Surrogate-model predictions

At the surrogate HSE06 level, the zinc-nitrogen pair (Zn_Al–Nᵢ) in AlN shows an E_bind (neutral defects, isolated defects minus complex) of 2.41 eV.
According to ML-predicted HSE06, the indium-fluorine pair (In_C–Fᵢ) in 3C-SiC (remark: shallow levels aren't counted) has a (+1/+2) thermodynamic transition level above the valence band edge of 0.47 eV.
According to estimated HSE06, the tungsten-copper pair (W_Hf–Cuᵢ) in m-HfO₂ (remark: shallow levels aren't counted) has a (+3/+4) thermodynamic transition level above the valence band edge of 1.73 eV.
At the estimated HSE06 level, the carbon-nitrogen pair (C_O–Nᵢ) in corundum (Al₂O₃) (remark: shallow levels aren't counted) shows a (-1/0) thermodynamic transition level above the valence band edge of 4.58 eV.
According to surrogate HSE06, the magnesium-vacancy pair (Mg_Si–Va_Si) in quartz (SiO₂) in P3₂21, #154 has an E_bind (Mg_Si[-2] + Va_Si[0] ⇌ (Mg_Si–Va_Si)[-2], isolated defects minus complex) of 2.12 eV.
According to estimated HSE06, Geᵢ diffusion in β-Ga₂O₃ (charge state 0) has a migration barrier of 0.57 eV.
At the surrogate HSE06 level, the tungsten-hydrogen pair (W_Ga–Hᵢ) in GaN shows an E_bind (W_Ga[+2] + Hᵢ[+1] ⇌ (W_Ga–Hᵢ)[+3], isolated defects minus complex) of -0.72 eV.